1. Ba2Ru3O8 in C2/m: ML-r2SCAN estimated band-gap deformation potential dE_g/d ln V 0.67 eV
2. Tm2Co2C3 in C2/m: ML-r2SCAN C66 77.4 GPa
3. Ca₁₈Ti₃In₂As₁₂N₆ in P2₁/m: ML-r2SCAN vib. free energy (1000 K) -356 meV atom⁻¹
4. CsAsBr₄ in P2₁: ML-r2SCAN maximum phonon frequency 272 cm⁻¹
5. Ba₂CrS₄ in P2₁/m: ML-r2SCAN modulus of elasticity 42.5 GPa
6. SiAs2Se4 in Pccm: ML-r2SCAN mass per unit volume 4.33 g cm⁻³
7. Li₂Y in Fd3̄m: ML-r2SCAN −Re(ε)/Im(ε) at a wavelength of 633 nm 1.34
8. CaTh(PO₄)₂ in P3̄m1: ML-r2SCAN estimated lowest direct bandgap including spin-orbit interaction 4.82 eV
9. ZrAlZn₄ in F4̄3m: ML-r2SCAN bare intraband plasma frequency ħω_p 4.74 eV
10. Ca₂MgAs₂ in I4̄m2: ML-r2SCAN+rVV10 electron eff. mass (ab plane) 0.44 m_e
11. Al₁₃Ni₇Pd₆Au₅ in P4/mmm: ML-r2SCAN maximum ρλ over the transport axes 18.0 ×10⁻¹⁶ Ω m²
12. BaPt₅As in P4/mmm: ML-r2SCAN ρ0λ along the best axis 17.6 ×10⁻¹⁶ Ω m²
13. Sc₂Se in Pnma: ML-r2SCAN Poisson's ratio (μ) 0.259
14. KNaAsO₇ in R3m: ML-r2SCAN shifted to the HSE06 gap refractive index perpendicular to the c axis at 589 nm 1.67
15. WMgIr6 in P4/mmm: ML-r2SCAN ε′(633 nm) 5.8
16. NiGa₂GeO₆ in R3: ML-r2SCAN valence-band Fröhlich constant 4.8